In place of calculations or measurements, all entries below give a machine-learned model's estimate of what the named method would yield. Some random noise has been added.

The estimated r2SCAN prediction for the relaxed work of adhesion of an overlayer of Os(0001) on β-gallia-type Ga2O3(100) with an amount of H equivalent to 0.75 ML at the buried interface (remark: not checked against measurements) is about 0.20 J/m².
Estimated r2SCAN+rVV10 predicts the relaxed work of adhesion for the Ga(010)/MgF2(100) (rutile structure) interface after the addition of 9.8e14 atoms/cm² of P (remark: this method failed a lab check: a work of adhesion's change between two substrates) to be 0.29 J/m².
Q: What is the estimated r2SCAN+rVV10 relaxed work of separation (impurity left on the energetically preferred surface) for a film of CuPd(110) on Sr-ended SrVO3(001) (cubic perovskite structure) with H at a dose of 1.1e15 cm^-2 at the interface (remark: this method has passed no lab check, and failed one on pairs that react)? A: 1.1 J/m2.
For the Sb(0001)-on-Zr-ended ZrB2(0001) (aluminium diboride structure) interface carrying 1.2e15 atoms/cm² of B (remark: this method has passed no lab check, and failed one on pairs that react), the interfacial work of separation (both surfaces relaxed, impurity retained by the one that binds it more strongly) at the estimated r2SCAN+rVV10 level of theory is 1.5 J/m².
For a system consisting of an overlayer of CoAl(110) on rock salt-type MgO(001) with Mg at a coverage of 0.20 ML at the buried interface (remark: not checked against measurements), the estimated r2SCAN film-substrate work of separation (including relaxation, with the impurity remaining on the surface where it is more stable) is 0.54 J/m2.
Estimated r2SCAN+rVV10 | a layer of Co(0001) on a substrate of corundum-type In2O3(01-12) with 0.13 ML of B sandwiched between them (remark: this method failed a lab check: a work of adhesion's change between two substrates) | relaxed work of adhesion | about 2.1 J/m²
The value we adopt for the estimated r2SCAN+rVV10 work of separation after relaxation of Mg(0001) on V-ended A15-type V3Si(001) with 2.8 O atoms per square nanometre between them (remark: this method has passed no lab check, and failed one on pairs that react) is about 1.7 J/m2.
Estimated r2SCAN+rVV10 | Cd(0001) bonded to Al-ended aluminium diboride-type AlB2(0001) with 1.1e15 atoms/cm² of F in between (remark: this method has passed no lab check, and failed one on pairs that react) | relaxed work of separation (cost per unit area of detaching the film, with the impurity on the more favourable face) | about 0.50 J/m²
The relaxed work of separation (impurity left on the energetically preferred surface) for the Ce(111)/Sr-ended SrHfO3(101) (orthorhombic perovskite structure) junction incorporating 1.07 ML of O (remark: this method failed a lab check: a work of adhesion's change between two substrates), according to estimated r2SCAN+rVV10, is about 1.31 J/m².
The estimated r2SCAN data give the impurity-modified work of separation for the TiN(001)/Ti-ended Ti3AlC2(0001) (312 MAX structure) stack with 8.2 S atoms per square nanometre between the layers (remark: not checked against measurements) as about 1.1 J/m².
According to estimated r2SCAN+rVV10, the relaxed work of separation for the TiN(001)/CrB-type VB(101) stack with 1.3e15 H atoms per square centimetre between the layers (remark: this method has passed no lab check, and failed one on pairs that react) equals 0.7 J/m2.
